Values estimated by a neural network for known or invented materials

We ran ML-DD-r2SCANH with spin-orbit coupling on Cs2PdSi (cesium palladium silicide) [Pna2_1] and found that its excess of the least direct gap over the band gap by DD-r2SCANH is 0.061 eV.

We ran ML-r2SCAN on CaIr2Ga2 [P4/nmm] and found that its highest plasma frequency is 4.30 eV.